These calculated values have been blurred a little, so none is exact

Mn on Ga's site next to a vacancy of N in wurtzite GaN (P63mc) was studied in approximate HSE06, where its binding energy (positive if they attract) (Mn_Ga(-1) + v_N(0) → Mn_Ga–v_N(-1)) equals 0.75 eV. Si$_{Al}$–Hf$_{Al}$ in alpha-Al$_2$O$_3$ was studied in approximate HSE06, where its binding energy (positive if they attract) (Hf_Al(+1) + Si_Al(-1) → Hf_Al–Si_Al(0)) equals 3.05 eV.